Estimates for ideal, clean interfaces

Within ML-r2SCAN+rVV10, Co(100) [Fm-3m] on a ZrB12(100) [Fm-3m] substrate is found to have a work of separation (WoS) of 4.5 J/m2.
HfO2(001) [P42/nmc] on a BaS3(001) [P-421m] substrate was studied in ML-r2SCAN+rVV10, where its work of separation (WoS) equals 0.6 J/m2.
Ti8C5(01-12) [R-3m] on a ZrTe3(001) [P21/m] substrate was studied in ML-r2SCAN+rVV10, where its work of separation (WoS) equals 1.89 J/m2.
SnO2(101) [P42/mnm] on an AgInSe2(101) [I-42d] substrate was studied in ML-r2SCAN+rVV10, where its work of separation (WoS) equals 0.79 J/m2.